Approximate values from a learned model for materials that may not exist (not simulated directly):

non-crystalline hafnium lanthanum aluminum oxide (Hf0.7La0.22Al0.08O1.85); ML-r2SCAN+rVV10 (remark: a learned potential made the glass); mass density ρ_m: 8.28 g/cm^3
SrCaAl2P4N10 (space group P-1); ML-r2SCAN+rVV10; estimated band-gap energy: 4.08 eV
ErCuPb (space group P63mc), (10-10) surface; ML-r2SCAN meta-GGA; work function φ: 3.61 eV
Rb4MgCl6 (space group R-3c); ML-r2SCAN and r2SCAN+rVV10; static k value: 5.47
(001)-oriented InPb3Au2 surface (space group P-4m2); ML-r2SCAN meta-GGA; surface formation energy: 0.45 J m-2
non-crystalline indium tungsten gallium tantalum oxide (In0.44W0.27Ga0.15Ta0.14O2.045); ML-r2SCAN+rVV10 (remark: a learned potential made the glass); mass density ρ_m: 6.66 g/cm^3
(100)-oriented La2YRh2 surface (space group P4/mbm); ML-r2SCAN meta-GGA; work function φ: 2.77 eV
Sn(110) on Mg2GeO4(111); ML-r2SCAN+rVV10 with HSE06 band edges (remark: this method failed a lab check); n-type SBH: 1.29 eV
C15H15N3O2S (space group P-1), at 300 K; ML-r2SCAN meta-GGA; κ_L (isotopically pure): 1.55 W/m·K
Zn3Mo2O9 (space group P2_1/m), rhodium interstitial; an ML model of the study of a defect (r2SCAN, against HSE06's band edges) (remark: further charges may be stable); defect formation energy (DFE) with E_F at the center of the band gap, under defect-favoring growth conditions: 3.03 eV
Nb6C5/InAlP2(001) interface; ML-r2SCAN meta-GGA; specific interfacial energy: 0.85 J m-2
V2SiTe4 in bilayer form; ML-r2SCAN+rVV10 (remark: this method failed a lab check); interlayer separation energy: 0.312 J m-2